Surrogate-model predictions

1. monoclinic HfO2 in P21/c, vacancy of Hf next to interstitial Na: ML-DFT-HSE06 E_b (energy cost of separating the pair) for Fermi level at the host's own trapped hole's level 1.48 eV